Estimates for ideal, clean interfaces

* P6/mmm MgB2(10-11) on Pm-3m NbIr3(100): ML-r²SCAN+rVV10 work of separation 4.24 J/m²
* bcc molybdenum (111)/monoclinic Ni3Sn4 (20-1) interface: ML-r²SCAN+rVV10 work of separation 3.36 J/m²
* cubic titanium nitride (100)/tetragonal Sr4P2O (001) interface: ML-r²SCAN+rVV10 (remark: this method failed a lab check: work of separation) work of separation 0.7 J/m²
* Mn5Si3-type Y5Si3 (0001)/rhombohedral antimony (0001) interface: ML-r²SCAN+rVV10 work of separation 1.64 J/m²
* cubic iron (111)/orthorhombic Zr2Se (010) interface: ML-r²SCAN+rVV10 work of separation 3.62 J/m²
* hexagonal titanium (0001)/tetragonal Cu2HgGeS4 (103) interface: ML-r²SCAN+rVV10 (remark: this method failed a lab check: work of separation) work of separation 3.79 J/m²
* zinc (0001) deposited on Sr-terminated strontium hafnate (010) (orthorhombic perovskite type): ML-r²SCAN+rVV10 (remark: this method failed a lab check: a work of adhesion's change between two substrates) work of separation 0.94 J/m²
* K(110) on CdF2(111) (fluorite structure): ML-r²SCAN+rVV10 (remark: this method failed a lab check: a work of adhesion's change between two substrates) work of separation 1.59 J/m²
* marcasite-type nickel diantimonide (010)/tetragonal tin monoxide (001) interface: ML-r²SCAN+rVV10 (remark: this method failed a lab check: work of separation) work of separation 0.44 J/m²
* Im-3m Nb(110) on I4/mmm Sm2O2Te(103): ML-r²SCAN+rVV10 (remark: this method failed a lab check: work of separation) work of separation 1.92 J/m²
* Fd-3m LaRu2(111) on Fm-3m HoS(100): ML-r²SCAN+rVV10 work of separation 1.69 J/m²
* Fd-3m Lu2Ti2O7(110) on R3m BaTiO3(11-20): ML-r²SCAN+rVV10 work of separation 1.22 J/m²